Estimates, from a fitted model

compound | ML-estimated bulk modulus B [GPa]
Mg0.01Ti0.01Mn0.9016B0.0784CO3 is 108
SnN is 91
Ti2CsSe is 32.4
Mg2Cu2Au is 88
TlGdTe4 is 32.4
Ca2MgH6 is 48.5
NI3 is 8.4
Ta0.6V0.4H2 is 151
TbBPRu2 is 180
Pt2Mo3N (P4_132, No. 213) is 380
CuH2 is 60
Ni2Mo3C0.72N0.28 is 329
chlorine monoxide (ClO) is 6.7
Bi0.04TeAl0.96 is 28.5
SSb is 26.8
H2NiO5Te is 92
GeV2O7 (Pa-3) is 50.1
LiHg3SbO6 is 85
Y2Pt is 80
Pr4Hf3O12 is 165
Au0.09Pd0.91Te2 is 63
La2CdO4 is 112
Sr2Gd6Ru8O27 is 183
SbGa6 is 52